Neural-network predictions for possibly hypothetical materials (not first-principles results).

ML-HSE06 on a learned potential's paths run on barium molybdate (space group I4_1/a), Ba vacancy diffusion, ion charge: 2, path: the easiest finished: barrier height for migration = 1.55 eV
ML-r²SCAN on a learned potential's paths run on Ag3ScO3 (space group R-3c), Sc migration by the vacancy mechanism, charge: 2, path: the easiest finished: barrier height for migration = 2.00 eV